Estimates, from a fitted model

# ML-estimated E_g [electron volts]; ML-estimated rigidity modulus [GPa]; ML-estimated Debye temperature [K]; ML-estimated room-temperature thermal conductivity [W/(m K)]; ML-estimated enthalpy of formation from the elements [eV/atom]
Cs1.84K0.16GeBr6: 2.4 6.1 122 0.495 -1.38
CsHoZnS3: 3.3 20 221 1.25 -1.78
CuBiHCl2: 1.6 13 175 0.79 -0.55
Cu0.5Ca0.5CN2: 3.0 20 340 3.92 -0.23
InSnPS: 0.9 23 224 4.00 -0.43
Nb2Tl4O11: 2.4 49 311 2.47 -1.65
Ga1.79Cu0.21Se2.65: 1.9 23 242 2.25 -0.74
Mg2In2Te2S3: 2.3 19 208 2.00 -1.00
cubic Co2.48In0.52O4 (Fd-3m): 1.6 70 487 7.2 -1.40
Li3C2SbO6: 4.4 21 361 1.67 -1.82
orthorhombic Mg0.05Zn1.95CdP2 (Cmc2_1): 1.2 32 292 1.86 -0.31
TlPdI3: 1.2 7.0 104 0.54 -0.44
Ba2VLuO6: 2.6 72 412 2.93 -3.29
Ga4C3: 1.6 90 522 10.3 0.16
PrBa0.3Sr0.7PO: 1.6 41 297 1.56 -2.42
Hf(SO4)2 (hafnium(IV) sulfate): 6.0 47 439 3.65 -2.14
HfTe0.1S1.9: 1.5 26 230 4.45 -1.73
monoclinic LiNdO12V4 (P2_1/c): 2.7 30 389 2.24 -2.64
Na2FeF5: 3.7 24 395 2.99 -2.81
NaAg4C3S4F3: 2.9 9 178 0.57 -0.60
BaPdSeO6: 2.2 37 332 3.74 -1.40
CeP4: 0.52 37 335 3.49 -0.80
Cs19Li7H19P4O19N4: 4.0 9 183 0.75 -1.41
Sn0.9Te7Ge0.1Sb4: 0.34 18 169 0.71 -0.18